Machine-learning estimates, not calculations

Q: What does ML-predicted r²SCAN+rVV10 give for fcc Co(111) deposited on LaPd3(111)?
A: The work per unit area to separate the interface into two free surfaces is 2.81 J m⁻².

Task: estimate the ML-predicted r²SCAN+rVV10 result for Nb3Pt(111) deposited on hexagonal C(0001).
Answer: work per unit area to separate the interface into two free surfaces 1.14 J m⁻²

Task: estimate the ML-predicted r²SCAN+rVV10 result for R-3m Bi2Te2S(0001) on P42/mnm GeO2(100).
Answer: work per unit area to separate the interface into two free surfaces 0.22 J m⁻²

Task: estimate the ML-predicted r²SCAN+rVV10 result for Pm-3m RuAl(110) on Pnnm CuSe2(101).
Answer: work per unit area to separate the interface into two free surfaces 2.48 J m⁻²

Q: What does ML-predicted r²SCAN+rVV10 give for ScSi(001) deposited on ZnSiN2(100) (remark: this method failed a lab check: work of separation)?
A: The work per unit area to separate the interface into two free surfaces is 2.64 J m⁻².

Task: estimate the ML-predicted r²SCAN+rVV10 result for TiC(100) deposited on ZrTe2(0001).
Answer: work per unit area to separate the interface into two free surfaces 0.43 J m⁻²

Task: estimate the ML-predicted r²SCAN+rVV10 result for P63mc BeO(11-20) on P-3m1 BaMg2Bi2(0001).
Answer: work per unit area to separate the interface into two free surfaces 0.48 J m⁻²

Task: estimate the ML-predicted r²SCAN+rVV10 result for ThRh3(100) deposited on CsBr(110) (remark: this method failed a lab check: work of separation).
Answer: work per unit area to separate the interface into two free surfaces 0.78 J m⁻²

Task: estimate the ML-predicted r²SCAN+rVV10 result for tetragonal YSi2(001) deposited on NaYS2(10-14) (remark: this method failed a lab check: work of separation).
Answer: work per unit area to separate the interface into two free surfaces 0.77 J m⁻²

Q: What does ML-predicted r²SCAN+rVV10 give for TiGa3(001) deposited on hexagonal NbN(10-12)?
A: The work per unit area to separate the interface into two free surfaces is 3.41 J m⁻².

Task: estimate the ML-predicted r²SCAN+rVV10 result for Pm-3m HfIr3(110) on F-43m BP(110) (remark: this method failed a lab check: work of separation).
Answer: work per unit area to separate the interface into two free surfaces 4.01 J m⁻²

Task: estimate the ML-predicted r²SCAN+rVV10 result for Hf2Si(001) deposited on BaHBr(001) (remark: this method failed a lab check: work of separation).
Answer: work per unit area to separate the interface into two free surfaces 0.66 J m⁻²